Approximate values: calculated results with some random noise added.

Result for substitutional As on Si site 2 (2 Ge and 2 Si neighbors) in layer 2 of the a-Ti0.50(Si,Ge)0.50/Si0.5Ge0.5 interface (sample 3), approximate r2SCAN (VASP, relaxed) level, n-SBH change: about -0.1 eV.
Property: metastable (2+/+) CTL below the CBM; system: the vacancy–hafnium complex (V_{N}–Hf_{Si}) in β-N4Si3 (P6_3/m); approximate HSE06 value: about 5.8 eV.
Within the approximate r2SCAN approximation, the upper limit of the migration energy for three-dimensional diffusion for Ga migration by the vacancy mechanism in SiC (P63mc, 4H, on Si's site, paired with a vacancy of Si, charge -2, unpaired electrons: 3) (remark: The lowest form has the vacancy as far from the guest as the definition allows, so they may repel, and be kept together only by the definition; At the lowest form or the saddle a carrier is only weakly bound, and spreads over much of the supercell; If the spin changes on the way, to 1 unpaired electrons, the barrier in r2SCAN could be as low as 3.64 eV; If the spin changes on the way, to 1 unpaired electrons, the barrier in HSE06 could be as low as 3.52 eV) takes the value about 4.63 eV.
Approximate r2SCAN puts the solute segregation energy ΔE_seg referenced to a bulk-like site in Si for C substituting for Si at the interface between GaP and the Si(001) substrate (impurity sheet density 1.69×10¹⁴ cm⁻²) at about -0.4 eV.
For reference, the approximate HSE06 + spin-orbit coupling barrier height for electrons going from AlAs0.0625Sb0.9375 to GaAs0.3125Sb0.6875 for an AlAsSb (93.75% Sb)/GaAsSb (68.75% Sb) heterostructure grown on InAs(001) is about -0.84 eV.
In approximate PBE0, the (2+/0) CTL above the VBM associated with the vacancy–gallium complex (V_{O}–Ga_{Al}) in θ-Al2O3 (C2/m) (remark: Ga_Al–v_O(+2) has rearranged away from the named sites) is about 3.14 eV.
When a vertical PbI2/WSi2N4 heterostructure of monolayers (remark: this method failed a lab check: barrier for holes) is treated with approximate r2SCAN+rVV10 with HSE06 band edges, the barrier height for holes going from WSi2N4 to PbI2 is 1.3 eV.
Turning to tetragonal WO3(001)/tetragonal SrZnF4(001), the approximate r2SCAN+rVV10 with HSE06 band edges barrier height for holes going from WO3 to SrZnF4 amounts to 1.2 eV.
We report the approximate r2SCAN+rVV10 with HSE06 band edges barrier height for holes going from K2S3 to SiC for Cmc21 K2S3(010) on 4H SiC(11-20) as 0.25 eV.
This section concerns the indium–carbon complex (In_{Si}–C_{Si}) in diamond cubic Si, whose binding energy Eb (neutral pair from neutral constituents, positive = bound) in approximate HSE06 is 0.8 eV.
Turning to Al(111) in contact with IrO2(101) (remark: this method failed its lab check), the approximate r2SCAN+rVV10 work of separation (WoS) amounts to 4.10 J m-2.
We report the approximate HSE06 Em (3D) for S migration by the interstitial mechanism in ZnO (P63mc, wurtzite, charge 0) as 0.95 eV.
The barrier height for electrons going from ZnSiO3 to ZrS2 for trigonal ZrS2(0001)/monoclinic ZnSiO3(110), according to approximate r2SCAN+rVV10 with HSE06 band edges, is -1.3 eV.
The approximate HSE06 value of the (0/-) CTL below the CBM for the magnesium–calcium complex (Mg_{Ga}–Ca_{Ga}) in wurtzite GaN is about 2.88 eV.
Based on approximate r2SCAN+rVV10, the work of interfacial separation for P-1 Fe3Al2Si3(001) on Cmce LaOS(111) is estimated at about 1.98 J m-2.
For reference, the approximate HSE06 (4+/3+) CTL below the CBM for the nitrogen–nitrogen complex (N_{O}–N_{O}) in rutile GeO2 (P4_2/mnm) (remark: the host may rearrange around N_O–N_O(+4)) is about 3.08 eV.
The approximate r2SCAN with hybrid band edges functional places the barrier height for electrons going from SiGe to Hf0.8Si0.2O2 for amorphous Hf0.8Si0.2O2 on SiGe (remark: a learned potential made the glass; this method failed its lab check) at 2.79 eV.
The approximate r2SCAN+rVV10 with HSE06 band edges functional places the barrier height for holes going from Bi2O3 to GdNbO4 for monoclinic Bi2O3(010)/monoclinic GdNbO4(010) (remark: 4f levels left out) at 1.6 eV.
